Estimated by a model fitted to DFT

Diffusion of the Br_{Ti}-Vac_{Ti} complex in TiN was studied in ML-r²SCAN, where its migration barrier equals 3.53 eV. Within estimated r²SCAN, Mn migration by the interstitial mechanism in Sc2O3 [Ia-3] (bixbyite, charge +2) is found to have a migration barrier of 1.09 eV. Niobium diffusing interstitially in MgO (3+ charge state) was studied in ML-estimated r²SCAN, where its migration barrier equals 1.85 eV. Diffusion of the Lu_{Ga}-Vac_{Ga} complex in GaP (3- charge state) was studied in estimated r²SCAN, where its migration barrier equals 2.27 eV. Diffusion of the Au_{Pt}-Vac_{Pt} complex in Pt was studied in surrogate r²SCAN, where its migration barrier equals 1.35 eV. Within ML-predicted r²SCAN, Be migration by the vacancy mechanism in HfO2 [P21/c] (monoclinic, on Hf's site, paired with a vacancy of Hf, charge -6) is found to have a migration barrier of 1.85 eV. Diffusion of the Ag_{Nb}-Vac_{Nb} complex in Nb was studied in surrogate r²SCAN, where its migration barrier equals 1.06 eV. Silver diffusing interstitially in In₂O₃ [Ia-3] (bixbyite, 2+ charge state) was studied in estimated r²SCAN, where its migration barrier equals 1.23 eV. Within ML-HSE06, fluorine diffusing interstitially in TiO₂ [P4₂/mnm] (rutile, 1- charge state) is found to have a migration barrier of 0.33 eV. Phosphorus diffusing interstitially in CdTe (1- charge state) was studied in surrogate r²SCAN, where its migration barrier equals 0.71 eV. Nitrogen diffusing interstitially in ZnTe (1+ charge state) was studied in ML-HSE06, where its migration barrier equals 0.95 eV. Within ML-r²SCAN, diffusion of the Mg_{Si}-Vac_{Si} complex in CoSi₂ [Fm-3m] (fluorite-type) is found to have a migration barrier of 2.02 eV. Nickel diffusing interstitially in ZrO₂ [P4₂/nmc] (tetragonal, 2+ charge state) was studied in ML-r²SCAN, where its migration barrier equals 2.4 eV. Diffusion of the Si_{Zn}-Vac_{Zn} complex in ZnS [F-43m] (zinc-blende, 2- charge state) was studied in ML-estimated r²SCAN, where its migration barrier equals 1.93 eV. Bismuth diffusing interstitially in HfSiO₄ [I4₁/amd] (zircon-type, neutral charge state) was studied in ML-predicted r²SCAN, where its migration barrier equals 0.38 eV. Within ML-predicted r²SCAN, titanium diffusing interstitially in SnO₂ [P4₂/mnm] (rutile, 2+ charge state) is found to have a migration barrier of 1.1 eV.